Surrogate-model predictions for possibly hypothetical materials (not first-principles results).

Calculations on FrLiZnPo₂ (space group I-4m2, tetragonal) with ML-r2SCAN+rVV10 shifted to the HSE06 gap yield an onset of direct absorption at 1 per μm of 1.38 eV.
Calculations on RbCo(SO₄)₂ (space group C2/m, monoclinic) with ML-r2SCAN+U shifted to the HSE06 gap yield an onset of direct absorption at 1 per μm of 2.64 eV.
With ML-r2SCAN shifted to the HSE06 gap, we obtain for K3Na3Li4Pu2O12 (space group P21/m) an onset of direct absorption at 1 per μm of 3.22 eV.
Calculations on Mg₂CoAgW₄O₁₆ (space group P4₂/n, tetragonal) with ML-r2SCAN shifted to the HSE06 gap yield an onset of direct absorption at 1 per μm of 3.07 eV.
With ML-r2SCAN shifted to the HSE06 gap, we obtain for MgZrRuSn (space group F-43m, cubic) an onset of direct absorption at 1 per μm of 1.87 eV.
With ML-r2SCAN shifted to the HSE06 gap, we obtain for Li₂IrAgH₆ (space group P-3m1, trigonal) an onset of direct absorption at 1 per μm of 4.01 eV.
Calculations on BaSrCdIn2As4 (space group C2/m) with ML-r2SCAN+rVV10 shifted to the HSE06 gap yield an onset of direct absorption at 1 per μm of 0.88 eV.
With ML-r2SCAN+U+rVV10 shifted to the HSE06 gap, we obtain for Mn(SeH)Br (space group P-1, triclinic) an onset of direct absorption at 1 per μm of 3.01 eV.
Calculations on C₅H₆N₂O₄ (space group C2/c, monoclinic) with ML-r2SCAN+rVV10 shifted to the HSE06 gap yield an onset of direct absorption at 1 per μm of 4.92 eV.
With ML-r2SCAN+rVV10 shifted to the HSE06 gap, we obtain for PICl₂ (space group P-1, triclinic) an onset of direct absorption at 1 per μm of 3.73 eV.
With ML-r2SCAN+rVV10 shifted to the HSE06 gap, we obtain for C₁₂H₁₆Ni₂ (space group P2₁/c, monoclinic) an onset of direct absorption at 1 per μm of 3.03 eV.
With ML-r2SCAN shifted to the HSE06 gap, we obtain for LaYO₃ (space group P-1, triclinic) an onset of direct absorption at 1 per μm of 5.63 eV.
With ML-r2SCAN shifted to the HSE06 gap, we obtain for AcTaO₄ (space group P2/c, monoclinic) an onset of direct absorption at 1 per μm of 6.01 eV.
Calculations on Mg2Co3RhS8 (space group R-3m) with ML-r2SCAN shifted to the HSE06 gap yield an onset of direct absorption at 1 per μm of 2.31 eV.
With ML-r2SCAN+U shifted to the HSE06 gap, we obtain for BeMoF₆ (space group Cc, monoclinic) an onset of direct absorption at 1 per μm of 3.23 eV.
With ML-r2SCAN+rVV10 shifted to the HSE06 gap, we obtain for C₂₄H₃₄Mg₂O₂Ta₂ (space group P-1, triclinic) an onset of direct absorption at 1 per μm of 3.94 eV.
Calculations on MnCoNiMoO8 (space group P21) with ML-r2SCAN+U shifted to the HSE06 gap yield an onset of direct absorption at 1 per μm of 2.18 eV.
Calculations on Zn₂HfF₈ (space group C2/m, monoclinic) with ML-r2SCAN shifted to the HSE06 gap yield an onset of direct absorption at 1 per μm of 8.00 eV.
Calculations on Sr₃TeO₆ (space group Pa-3, cubic) with ML-r2SCAN shifted to the HSE06 gap yield an onset of direct absorption at 1 per μm of 5.46 eV.
Calculations on CaAgGe₂O₆ (space group P2₁2₁2₁, orthorhombic) with ML-r2SCAN shifted to the HSE06 gap yield an onset of direct absorption at 1 per μm of 2.29 eV.
Calculations on TlMoH₂Br₈ (space group P-1, triclinic) with ML-r2SCAN+U+rVV10 shifted to the HSE06 gap yield an onset of direct absorption at 1 per μm of 1.08 eV.
With ML-r2SCAN+rVV10 shifted to the HSE06 gap, we obtain for HfTiTe4O16 (space group Pnma) an onset of direct absorption at 1 per μm of 4.07 eV.
With ML-r2SCAN shifted to the HSE06 gap, we obtain for LiVGa₃B₃O₁₂ (space group P-1, triclinic) an onset of direct absorption at 1 per μm of 4.24 eV.
With ML-r2SCAN+U shifted to the HSE06 gap, we obtain for TcMgCl6 (space group R-3) an onset of direct absorption at 1 per μm of 3.04 eV.
Calculations on Li₃GeSe₃ (space group P2₁/c, monoclinic) with ML-r2SCAN+rVV10 shifted to the HSE06 gap yield an onset of direct absorption at 1 per μm of 3.12 eV.
With ML-r2SCAN+rVV10 shifted to the HSE06 gap, we obtain for BaYAgOS₂ (space group Cmcm, orthorhombic) an onset of direct absorption at 1 per μm of 3.27 eV.
Calculations on NaBa₂Ta₃O₁₀ (space group P4/mmm, tetragonal) with ML-r2SCAN shifted to the HSE06 gap yield an onset of direct absorption at 1 per μm of 4.57 eV.
Calculations on BaMn2O4 (space group P21/m) with ML-r2SCAN+U shifted to the HSE06 gap yield an onset of direct absorption at 1 per μm of 3.46 eV.
Calculations on DyVO4 (space group Cmcm) with ML-r2SCAN shifted to the HSE06 gap yield an onset of direct absorption at 1 per μm of 5.13 eV.
Calculations on NaB₃O₅ (space group C2/c, monoclinic) with ML-r2SCAN shifted to the HSE06 gap yield an onset of direct absorption at 1 per μm of 8.41 eV.
Calculations on Na₃Ag₃Ta₂S₈ (space group C2/c, monoclinic) with ML-r2SCAN+rVV10 shifted to the HSE06 gap yield an onset of direct absorption at 1 per μm of 3.33 eV.
With ML-r2SCAN shifted to the HSE06 gap, we obtain for Na₂CdH₄ (space group Pnma, orthorhombic) an onset of direct absorption at 1 per μm of 4.81 eV.